Estimated by a model fitted to DFT

| crystal | method | remark | W<sub>sep</sub> [J m⁻²] |
|---|---|---|---|
| Ta<sub>2</sub>N(0001) on top of LaCd(111) | estimated r2SCAN+rVV10 | - | 2.8 |
| Cmcm ScGe(010) on C2/m CuAl(10-1) | estimated r2SCAN+rVV10 | - | 2.4 |
| Fm-3m ScAs(100) on Pm-3m CoAl(110) | estimated r2SCAN+rVV10 | - | 2.2 |
| Fm-3m ErSb(100) on F-43m TbNiSb(110) | estimated r2SCAN+rVV10 | this method failed a lab check: work of separation | 1.5 |
| Pm-3m SrHg(100) on I4/mmm Pt2Si(100) | estimated r2SCAN+rVV10 | - | 2.6 |
| I41/amd Sn(101) on Fm-3m Au(100) | estimated r2SCAN+rVV10 | - | 1.9 |
| V<sub>8</sub>N(100) on top of MoP(10-11) | estimated r2SCAN+rVV10 | - | 5 |
| CuS<sub>2</sub>(100) on top of tetragonal ZrO<sub>2</sub>(001) | estimated r2SCAN+rVV10 | this method failed a lab check: work of separation | 0.4 |